Q: What does ML-DFT (r2SCAN) give for SnHfO4 (Pc)?
A: The electronic polarizability α_e is 9.1 Å³ per formula unit.

Task: estimate the ML-hybrid DFT (HSE06) result for HfSbN3 (C2/c).
Answer: electronic polarizability α_e 10.6 Å³ per formula unit

Q: What does ML-hybrid DFT (HSE06) give for Ru3V9Al3Mg2O31 (P2/c)?
A: The electronic polarizability α_e is 52.5 Å³ per formula unit.

Q: What does ML-hybrid DFT (HSE06) give for Sn2CdMg2Cs2S8 (P-1)?
A: The electronic polarizability α_e is 48.3 Å³ per formula unit.

Task: estimate the ML-DFT (r2SCAN) result for Ag2HPO4 (Pmn21).
Answer: electronic polarizability α_e 10.5 Å³ per formula unit

Task: estimate the ML-DFT (r2SCAN) result for AgZn2InS4 (I-42m).
Answer: electronic polarizability α_e 25.9 Å³ per formula unit

Q: What does ML-DFT (r2SCAN) give for Bi6TeO12 (R-3)?
A: The electronic polarizability α_e is 42.0 Å³ per formula unit.

Task: estimate the ML-hybrid DFT (HSE06) result for Ba2ScWO6 (R-3).
Answer: electronic polarizability α_e 19.0 Å³ per formula unit

Task: estimate the ML-DFT (r2SCAN) result for GaInBa3P4 (C2/c).
Answer: electronic polarizability α_e 45.4 Å³ per formula unit

Q: What does ML-hybrid DFT (HSE06) give for Ge23O48C (C2)?
A: The electronic polarizability α_e is 52.9 Å³ per formula unit.

Q: What does ML-r2SCAN and r2SCAN+rVV10 give for Ca3AsBr3 (Pm-3m)?
A: The electronic polarizability α_e is 26.0 Å³ per formula unit.

Task: estimate the ML-hybrid DFT (HSE06) result for NH4MgCl3 (Pnma).
Answer: electronic polarizability α_e 10.5 Å³ per formula unit

Q: What does ML-hybrid DFT (HSE06) give for PdZnF4 (R-3m)?
A: The electronic polarizability α_e is 7.0 Å³ per formula unit.

Q: What does ML-DFT (r2SCAN) give for Ti2BaF10 (C2/c)?
A: The electronic polarizability α_e is 14.8 Å³ per formula unit.

Task: estimate the ML-DFT (r2SCAN) result for TiLa2P2N6 (R-3m).
Answer: electronic polarizability α_e 22.7 Å³ per formula unit

Task: estimate the ML-r2SCAN+U and HSE06 result for Zn3MnO5 (Cmcm).
Answer: electronic polarizability α_e 12.7 Å³ per formula unit

Task: estimate the ML-hybrid DFT (HSE06) result for Rb3In3H41C19N13 (Imma).
Answer: electronic polarizability α_e 57.9 Å³ per formula unit

Task: estimate the ML-r2SCAN and r2SCAN+rVV10 result for PdSr2Rb2Br4Cl4 (P-1).
Answer: electronic polarizability α_e 39.5 Å³ per formula unit

Q: What does ML-hybrid DFT (HSE06) give for AlIn3P4 (I-42m)?
A: The electronic polarizability α_e is 33.4 Å³ per formula unit.

Task: estimate the ML-hybrid DFT (HSE06) result for Cs2Hg3Sn2S8 (P-1).
Answer: electronic polarizability α_e 58.4 Å³ per formula unit

Q: What does ML-DFT (r2SCAN) give for MgHg3S4 (P-43m)?
A: The electronic polarizability α_e is 31.9 Å³ per formula unit.

Task: estimate the ML-hybrid DFT (HSE06) result for WTa2ZrTl2O11 (R3m).
Answer: electronic polarizability α_e 33.1 Å³ per formula unit

Q: What does ML-DFT (r2SCAN) give for Zr3Ho4O12 (P-1)?
A: The electronic polarizability α_e is 30.8 Å³ per formula unit.

Task: estimate the ML-hybrid DFT (HSE06) result for CuBa2Te3O12 (R-3m).
Answer: electronic polarizability α_e 28.6 Å³ per formula unit